These calculated values have been blurred a little, so none is exact.

For reference, the approximate HSE06 + SOC valence band offset ΔE$_{v}$ (positive if lower in Si$_{0.96875}$Ge$_{0.03125}$) for a Ge/Si$_{0.96875}$Ge$_{0.03125}$ heterostructure on Si$_{0.4375}$Ge$_{0.5625}$(001) is about 0.7 eV.
We report the approximate HSE06 E$_{rel}$ (Ga site, In$_{0.5}$Ga$_{0.5}$P interior, main interface site = 0) for Sc substituting for Al, Ga or In at the In$_{0.5}$Al$_{0.5}$P/In$_{0.5}$Ga$_{0.5}$P(001) interface (1.55×10¹⁴ atoms/cm²) as 0.02 eV.
Approximate PBE0 (-/+) thermodynamic transition level above the valence band edge for a phosphorus–silicon defect pair (P$_{\mathrm{Ge}}$–Si$_{\mathrm{Ge}}$) in α-quartz GeO$_{2}$ (remark: P_Ge–Si_Ge(-1) has rearranged away from the named sites; the host may rearrange around P_Ge–Si_Ge(-1)): 5.48 eV.
The approximate r²SCAN value of the complex binding energy (positive means attraction) for (F$_{\mathrm{C}}$–v$_{\mathrm{C}}$)$^{-}$ formed from F$_{\mathrm{C}}^{+}$ + v$_{\mathrm{C}}^{2-}$ for F on C's site next to a vacancy of C in 4H-SiC (P63mc) is 2.67 eV.
